- ZnS₀.₉₃₇₅Te₀.₀₆₂₅/In₀.₆₈₇₅Ga₀.₃₁₂₅P heterojunction on a (110) Ge substrate: ML-HSE06 + SOC (remark: this method failed a lab check) electron barrier from ZnS₀.₉₃₇₅Te₀.₀₆₂₅ into In₀.₆₈₇₅Ga₀.₃₁₂₅P 0.0 eV
- Ge₀.₈₇₅Sn₀.₁₂₅/Si₀.₃₇₅Ge₀.₆₂₅ heterojunction on a (001) Ge₀.₉Sn₀.₁ substrate: ML-HSE06 + SOC (remark: this method failed a lab check) electron barrier from Ge₀.₈₇₅Sn₀.₁₂₅ into Si₀.₃₇₅Ge₀.₆₂₅ -0.1 eV